These calculated values have been blurred a little, so none is exact.

Checked the approximate HSE06 hybrid DFT partition energy (inside Si0.75Ge0.25 less inside Si) for In in place of Ge or Si at the interface of Si0.75Ge0.25 on Si(110) (1.19×10¹⁴ per cm²) (remark: the alloy is an ordered stand-in) and got about -0.11 eV.
Checked the approximate r²SCAN+rVV10 with HSE06 band edges hole barrier for IrTe$_{2}$/1L-InSe (remark: this method failed a lab check: a barrier's change between two contacts, against spectra) and got about 1.61 eV.
The approximate HSE06 hybrid DFT result for the top of the highest hop in which the guest moves of vacancy-mediated Mg diffusion on the Zn sublattice in zincblende ZnTe (F$\bar{4}$3m, doubly negative) is about 0.8 eV.
Note that the approximate r²SCAN+rVV10 with HSE06 band edges hole barrier from the lower sheet into the upper for PtTe$_{2}$/HfSeS bilayer (remark: unreliable, as it has next to no gap; this method failed a lab check: barrier for holes) is about -1.03 eV.
Using approximate r2SCAN meta-GGA, we find that the binding energy (positive if they attract) (C_Si(0) + Sn_Si(0) → C_Si–Sn_Si(0)) for a complex of a C dopant on a Si site and a Sn dopant on a Si site (CSi–SnSi) in low quartz (SiO$_{2}$) is about 0.82 eV.
